Approximate values: calculated results with some random noise added.

Estimated binding energy of the complex for neutral pair from neutral constituents (positive means attraction) for C on O's site next to Mg on Hf's site in HfZrO4 (Pc, an ordered alloy) (remark: the host may rearrange around Mg_Hf(0)) (approximate HSE): 5.5 eV.
The binding energy of the complex for neutral pair from neutral constituents (positive means attraction) obtained with approximate HSE for a Sc–vacancy defect pair (ScTi–VSr) in tetragonal strontium titanate (remark: sensitive to the host's soft mode; the perfect host can distort, which the reference lacks; the host may rearrange around Sc_Ti–v_Sr(0); the host may rearrange around v_Sr(0)) is about 0.3 eV.
Within the approximate HSE approximation, the binding energy of the complex for neutral pair from neutral constituents (positive means attraction) for a S–Zn defect pair (SO–ZnGa) in beta-gallium oxide takes the value 1.13 eV.
Our approximate HSE estimate of the binding energy of the complex for neutral pair from neutral constituents (positive means attraction) for a Sc–vacancy defect pair (ScSi–VSi) in 4H-silicon carbide (remark: Sc_Si–v_Si(0) can rearrange into a lower defect; the host may rearrange around Sc_Si–v_Si(0); Sc_Si–v_Si can rearrange into a lower defect; v_Si can rearrange into a lower defect) is 1.02 eV.
For a Si–vacancy defect pair (SiGa–VO) in monoclinic gallium oxide, the binding energy of the complex for neutral pair from neutral constituents (positive means attraction) expected from approximate HSE is about -1.1 eV.
For a Ga–Hf defect pair (GaAl–HfAl) in wurtzite aluminum nitride, we find the approximate HSE binding energy of the complex for neutral pair from neutral constituents (positive means attraction) to be 0.2 eV.
Approximate HSE binding energy of the complex for neutral pair from neutral constituents (positive means attraction) for a Zr–vacancy defect pair (ZrSi–VO) in alpha-quartz silica: about 0.28 eV.
In the approximate HSE description of an Al–Y defect pair (AlHf–YZr) in ordered Hf0.5Zr0.5O2 (#7, atomically ordered alloy) (remark: the host may rearrange around Al_Hf–Y_Zr(0)), the binding energy of the complex for neutral pair from neutral constituents (positive means attraction) is about 1.70 eV.
According to approximate HSE, the binding energy of the complex for neutral pair from neutral constituents (positive means attraction) for a Cd–Be defect pair (Cd(Ga)–Be(i)) in wurtzite gallium nitride equals about 4.94 eV.
Next is a Ge–Sn defect pair (GeSi–SnSi) in diamond cubic silicon, where approximate HSE puts the binding energy of the complex for neutral pair from neutral constituents (positive means attraction) at -0.5 eV.
For a Nb–H defect pair (Nb(Mo)–H(i)) in molybdenite (molybdenum disulfide) (#194), the approximate HSE binding energy of the complex for neutral pair from neutral constituents (positive means attraction) is about 1.3 eV.
Next is a Hf–Si defect pair (HfY–SiY) in cubic yttrium oxide (#206), where approximate HSE puts the binding energy of the complex for neutral pair from neutral constituents (positive means attraction) at about 1.87 eV.
The binding energy of the complex for neutral pair from neutral constituents (positive means attraction) that approximate HSE assigns to Al on Ge's site next to F on O's site in alpha-quartz GeO2 (P3121) is 4.94 eV.
